These calculated values have been blurred a little, so none is exact

Task: estimate the approximate HSE06 result for La at a site normally held by Al directly beside Ga occupying one Al site in α-Al2O3.
Answer: thermodynamic charge transition level (+2/+1) from the valence band 0.31 eV

Task: estimate the approximate HSE06 result for the first-neighbour pair formed by an extra Cu atom between lattice sites and Sn occupying one Si site in alpha-quartz SiO2 [P3221] (remark: the host may rearrange around Sn_Si–Cu_i(-1)).
Answer: energy of the +1/-1 transition above the valence band top 4.43 eV

Q: What does approximate HSE06 give for the 1NN complex of a vacancy on the O sublattice with Ba substituting for Hf in m-HfO2 (remark: at or just beyond a band edge in HSE06)?
A: The thermodynamic -3/-4 level above the valence band is 5.56 eV.

Q: What does approximate HSE06 give for substitutional Li on the Ga sublattice paired with N in place of one O atom in β-Ga2O3?
A: The thermodynamic 0/-2 level above the valence band is 3.04 eV.

Q: What does approximate HSE06 give for the V_W-H_i pair in bulk 2H-WSe2?
A: The 0/-1 ionization level above the VBM is 0.14 eV.

Task: estimate the approximate HSE06 result for the P_Si-H_i pair in orthorhombic Si2N2O (remark: P_Si–H_i(+2) is lower with its parts further apart).
Answer: +2/0 level relative to the VBM 2.53 eV

Q: What does approximate HSE06 give for O at a N site paired with a missing Al atom in wurtzite AlN [P63mc]?
A: The ε(+1/0) referenced to the valence band edge is 1.33 eV.

Q: What does approximate HSE06 give for the first-neighbour pair formed by substitutional Cd on the Ga site and B at a site normally held by Ga in wurtzite GaN?
A: The thermodynamic charge transition level (+1/0) from the valence band is -0.02 eV.